Estimated by a model fitted to DFT

Within ML-r2SCAN+rVV10, F-43m BeS(110) on Fm-3m HgF2(110) is found to have a W_sep of 1.84 J/m2.
I4/m Ta4N5(100) on P-6m2 LiPd(10-11) was studied in ML-r2SCAN+rVV10, where its W_sep equals 2.34 J/m2.
Within ML-r2SCAN+rVV10, P-3m1 Pd₃P₂S₈(0001) with an Im-3m W(110) overlayer (remark: this method failed a lab check: work of separation) is found to have a W_sep of 1.49 J/m2.
P-31m CdAs₂O₆(10-10) with a P2₁3 PtAl(100) overlayer was studied in ML-r2SCAN+rVV10 (remark: this method failed a lab check: work of separation), where its W_sep equals 2.64 J/m2.
Within ML-r2SCAN+rVV10, Pbam Pb₃O₄(100) with a Pm-3m CoGa(110) overlayer (remark: this method failed a lab check: work of separation) is found to have a W_sep of 1.52 J/m2.
Within ML-r2SCAN+rVV10, Imm2 Cu2GeTe3(010) on Pnma TiSi(110) is found to have a W_sep of 1.28 J/m2.
Sr(001) on KBr(001) (rock salt structure) was studied in ML-r2SCAN+rVV10 (remark: this method failed a lab check: a work of adhesion's change between two substrates), where its W_sep equals 0.29 J/m2.
Within ML-r2SCAN+rVV10, F-43m GaAs(100) with a P4₂/nmc HgI₂(001) overlayer is found to have a W_sep of 0.25 J/m2.